Machine-learning estimates for possibly hypothetical materials (not first-principles results)

With ML-HSE06, we obtain for BiSO₄·5H₂O in No. 2 a predicted band gap Eg of 5.7 eV.
Calculations on Rb10H10Se3O2 in P-1 with ML-HSE06 yield a predicted band gap Eg of 3.5 eV.
With ML-HSE06, we obtain for InTaF₃ in No. 63 a predicted band gap Eg of 0.0 eV.
With ML-HSE06, we obtain for AgSnSe2 in R-3m a predicted band gap Eg of 0.0 eV.
With ML-HSE06, we obtain for Bi₄MgS₇ in No. 8 a predicted band gap Eg of 1.6 eV.
With ML-HSE06, we obtain for Cu₂ZnGa₂S₅ in No. 20 a predicted band gap Eg of 2.2 eV.
With ML-DD-RSH-CAM, we obtain for Si₂SnO₆ in No. 118 a predicted band gap Eg of 7.9 eV.
With ML-HSE06, we obtain for Ti₂PSe₂ in No. 186 a predicted band gap Eg of 0.0 eV.
With ML-HSE06, we obtain for C₁₀H₂₄Cl₆Ga₂As₂ in No. 2 a predicted band gap Eg of 5.5 eV.
Calculations on CaLuAgS₃ in No. 63 with ML-HSE06 yield a predicted band gap Eg of 2.6 eV.
Calculations on LiYBr₄ in No. 10 with ML-HSE06 yield a predicted band gap Eg of 4.2 eV.
Calculations on C₆H₈LiO₄ in No. 15 with ML-HSE06 yield a predicted band gap Eg of 4.8 eV.